Estimated by a model fitted to DFT

Crystal, Method, Remark, W_sep [J/m²]
ZrGe2(010) (Cmcm)/Rh(110) (Fm-3m), ML-r2SCAN+rVV10, -, 4.81
I41/amd WB(001) on P42/mnm SnO2(110), ML-r2SCAN+rVV10, this method failed a lab check: work of separation, 1.54
Ta2N(10-10) (P-31m)/YAlO3(100) (Pnma), ML-r2SCAN+rVV10, this method failed a lab check: work of separation, 2.23
RhTe(10-11) (P6_3/mmc)/Mo(111) (Im-3m), ML-r2SCAN+rVV10, -, 3.87
Au(111)/S-ended Ti2SC(0001) interface, ML-r2SCAN+rVV10, "this method has passed no lab check, and failed one on pairs that react", 0.97
P4/mmm NbRu(101) on Fm-3m CaO(100), ML-r2SCAN+rVV10, this method failed a lab check: work of separation, 1.29
Al(111)/Pd2Si(11−21) interface, ML-r2SCAN+rVV10, "this method has passed no lab check, and failed one on pairs that react", 2.7
LaCuO3(10-14) (R-3c)/CdP2(100) (Pna2_1), ML-r2SCAN+rVV10, this method failed a lab check: work of separation, 1.65